Output of a DFT surrogate for possibly hypothetical materials

Calculations on amorphous SiO2/HfO2 with a mixed-oxide dipole layer (50% La, 50% Ta) with ML-r2SCAN meta-GGA (remark: a learned potential made the glass; this method failed a lab check; the HfO2 is largely crystalline) yield a threshold-voltage change (ΔVTH) of -0.363 V.
Calculations on amorphous Al48Si28Zr24 oxide with ML-r2SCAN+rVV10 (remark: a learned potential made the glass) yield a modulus of elasticity of 114 GPa.
Calculations on Li3As2Br6Cl3 [P-3m1] with ML-r2SCAN+rVV10 yield a hole mass of 1.41 mₑ.
Calculations on Cs3AuGe4 [Pmmn] with ML-r2SCAN meta-GGA yield a hole mass of 0.66 mₑ.